{"formula": "Ca2Au3PtMg4", "sg": "P4mm", "xc": "ML-DFT (r2SCAN)", "intraband plasma frequency [eV]": 5.3}
{"formula": "AlGaSb2(001) covered by V2Ga5", "xc": "ML-r2SCAN with HSE06 band edges", "remark": "this method failed a lab check", "φ_Bn [eV]": 0.6}
{"formula": "Ni0.76Sr0.16Ti0.08 metallic glass", "xc": "ML-DFT (r2SCAN)", "remark": "a learned potential made the glass", "mass per unit volume [g cm⁻³]": 6.8}
{"formula": "amorphous Sb62Se38", "xc": "ML-r2SCAN+rVV10", "remark": "a learned potential made the glass", "energy of formation ΔE_f [eV per atom]": -0.1}
{"formula": "KAu(IO3)4", "sg": "P1", "xc": "ML-DFT (r2SCAN)", "B_0 [GPa]": 23}
{"formula": "Sr3Mg2Zn4Sb6", "sg": "P-1", "xc": "ML-r2SCAN+rVV10", "effective mass of electrons [m_0]": 0.3}
{"formula": "38.8HfO2·17.6Bi2O3·34.1ZrO2·9.4SiO2 glass", "xc": "ML-DFT (r2SCAN)", "remark": "a learned potential made the glass", "static dielectric constant": 21}
{"formula": "O-terminated diamond(100) covered by Pb", "xc": "ML-r2SCAN with HSE06 band edges", "remark": "this method failed a lab check", "φ_Bn [eV]": 3.3}